# A fitted model's guesses for known or invented materials (not first-principles results)

Crystal & Space group & Functional & θD (from mean phonon frequency) [K] \\
\hline
monoclinic Ba4ThTi3IrO14 & C2/m, no. 12 & ML-r²SCAN & 580 \\
orthorhombic HfSe3 & Cmcm, no. 63 & ML-r2SCAN+rVV10 & 277 \\
RbLaS2 & P63/mmc & ML-r2SCAN+rVV10 & 281 \\
hexagonal ScRhGe & P-62m, no. 189 & ML-r²SCAN & 336 \\
Ce8EuVSi4S22 & Pbam & ML-r²SCAN & 412 \\
monoclinic Zn2TaO4 & C2/m, no. 12 & ML-r2SCAN+U & 620 \\
triclinic K2S2O7 & P-1, no. 2 & ML-r²SCAN & 889 \\
cubic KRbTe & Im-3m, no. 229 & ML-r2SCAN+rVV10 & 150 \\
triclinic Ti3Mn11Pd2Pt4O39 & P-1, no. 2 & ML-r2SCAN+U & 784 \\
orthorhombic KNaSe & Pnma, no. 62 & ML-r2SCAN+rVV10 & 242 \\
tetragonal CuMg2GaTe4 & I-42m, no. 121 & ML-r2SCAN+rVV10 & 281 \\
LaScNiP2 & P63mc & ML-r²SCAN & 392 \\